Surrogate-model predictions

ML-estimated HSE06 predicts that a Fe–Ge defect pair (Fe_{i}–Ge_{Ga}) in GaN has a binding energy (positive if they attract) (between neutral defects) of 0.02 eV.

ML-predicted HSE06 gives Se on O's site next to Te on O's site in alpha-quartz GeO2 (P3121) a binding energy (positive if they attract) (Se_O(+1) + Te_O(+1) → Se_O–Te_O(+2)) of 1.17 eV.

ML-HSE06 predicts that Mo on Al's site next to interstitial Li in alpha-Al2O3 (R-3c) has a binding energy (positive if they attract) (Mo_Al(+1) + Li_i(+1) → Mo_Al–Li_i(+2)) of -0.29 eV.

ML-estimated HSE06 gives a Sr–Si defect pair (Sr_{Hf}–Si_{O}) in baddeleyite-type HfO2 a binding energy (positive if they attract) (Si_O(+2) + Sr_Hf(-2) → Si_O–Sr_Hf(0)) of 1.88 eV.

ML-predicted HSE06 predicts that a Ta–Na defect pair (Ta_{Hf}–Na_{Zr}) in HfZrO4 (Pc) (atomically ordered alloy) has a binding energy (positive if they attract) (Na_Zr(-1) + Ta_Hf(+1) → Na_Zr–Ta_Hf(0)) of 0.42 eV.

surrogate HSE06 gives aluminum at the zinc position neighboring potassium at the zinc position in monoclinic GaInO4Zn (P2/m, #10) (ordered alloy structure) a binding energy (positive if they attract) (Al_Zn(+1) + K_Zn(0) → Al_Zn–K_Zn(+1)) of 0.26 eV.

estimated HSE06 predicts that a Nb–Al defect pair (Nb_{Sc}–Al_{Sc}) in cubic Sc2O3 (Ia-3) has a binding energy (positive if they attract) (Al_Sc(0) + Nb_Sc(+1) → Al_Sc–Nb_Sc(+1)) of 0.15 eV.

ML-HSE06 gives a C–B defect pair (C_{i}–B_{Si}) in alpha-quartz SiO2 (P3221) a binding energy (positive if they attract) (B_Si(-1) + C_i(+1) → B_Si–C_i(0)) of 2.82 eV.

surrogate HSE06 predicts that a Lu–Be defect pair (Lu_{B}–Be_{B}) in h-BN (P63/mmc) has a binding energy (positive if they attract) (between neutral defects) of 1.67 eV.

estimated HSE06 predicts that a Fe–Ti defect pair (Fe_{i}–Ti_{Zn}) in ZnO has a binding energy (positive if they attract) (Ti_Zn(+1) + Fe_i(0) → Ti_Zn–Fe_i(+1)) of 0.16 eV.

surrogate HSE06 gives a C–Bi defect pair (C_{Si}–Bi_{Si}) in 4H-SiC a binding energy (positive if they attract) (between neutral defects) of 0.53 eV.

ML-HSE06 gives a S–O defect pair (S_{N}–O_{N}) in sinoite (Si2N2O) a binding energy (positive if they attract) (between neutral defects) of 2.38 eV.